Rough figures, taken from calculations and perturbed at random

## ZrO2, He_int carrying total charge 0, monoclinic
approximate r2SCAN results
hopping barrier for long-range diffusion (within the (1 0 0) plane): 1.81 eV

## 4H-SiC, F on the C site paired with a P_C substitution
approximate HSE06 results
binding energy of the neutral pair: 1.59 eV

## diamond cubic Si [Fd-3m], Zn_Si-O_i pair
approximate HSE06 results
binding energy of the 0 complex: 0.78 eV

## rock-salt MgO, nearest-neighbor pair of interstitial H and a Sc_Mg substitution
approximate HSE06 results
+2/0 ionization level above the VBM: 4.09 eV

## HfZrO4 [Pc], migration of interstitial Br, ordered ferroelectric, charge -1
approximate r2SCAN results
remark: In r2SCAN a form with the displaced host atom further from the guest, or the host further rearranged, lies up to 0.6 eV below the lowest compact form
long-range migration barrier (along [1 0 0]): 1.34 eV

## monoclinic HfO2, Si substituting for Hf next to interstitial N
approximate HSE06 results
remark: N_i can rearrange into a lower defect
binding energy in the neutral charge state: 1.03 eV

## β-Ga2O3, complex of N replacing an O atom and a vacancy on the O site
approximate HSE06 results
position of the +3/+2 level above the VBM: 0.66 eV

## cubic Sc2O3, first-neighbour pair formed by the Al-on-Sc substitution and F occupying one O site
approximate HSE06 results
E(+1/0) − E_VBM: 4.94 eV

## Ta [Im-3m], Nb(Ta) diffusing via V(Ta), bcc
approximate r2SCAN results
energy barrier for diffusion (excluding formation) (in all three dimensions): 1.37 eV

## hexagonal La2O3, complex of Si substituting for La and Sr occupying one La site at nearest-neighbour separation
approximate HSE06 results
remark: the host may rearrange around Si_La–Sr_La(+2); the host may rearrange around Sr_La(+1)
energy gain upon Si_La(+1) + Sr_La(+1) → Si_La–Sr_La(+2): 0.76 eV

## wurtzite GaN, As on N's site next to interstitial H
approximate HSE06 results
fixed-charge binding energy (q = -1): 0.21 eV